Machine-learning estimates (not calculations)

crystal & theory & remark & ρ [g/cm3] \\
\hline
amorphous Ge63Bi31Ca6 oxide & ML-r²SCAN+rVV10 & a learned potential made the glass & 5.65 \\
a-TeMgZrO$_x$N$_y$ (Te:Mg:Zr = 57:32:11, O:N = 69:31) & ML-r²SCAN+rVV10 & a learned potential made the glass & 5.00 \\
Al$_{88}$Zr$_{12}$ metallic glass & ML-r2SCAN meta-GGA & a learned potential made the glass & 3.90 \\
a-Mg$_{0.57}$Lu$_{0.43}$O$_{1.215}$ & ML-r²SCAN+rVV10 & a learned potential made the glass & 6.32 \\
a-Ge$_{0.77}$Al$_{0.16}$In$_{0.07}$O$_{1.885}$ & ML-r²SCAN+rVV10 & a learned potential made the glass & 3.90 \\
a-Zr$_{0.46}$Sn$_{0.44}$Zn$_{0.1}$O$_{1.9}$ & ML-r²SCAN+rVV10 & a learned potential made the glass & 5.96 \\
amorphous Zr68Zn14Nb11Te7 oxide & ML-r²SCAN+rVV10 & a learned potential made the glass & 5.45 \\
a-SiMgZrO$_x$N$_y$ (Si:Mg:Zr = 44:28:28, O:N = 24:76) & ML-r²SCAN+rVV10 & a learned potential made the glass & 3.83 \\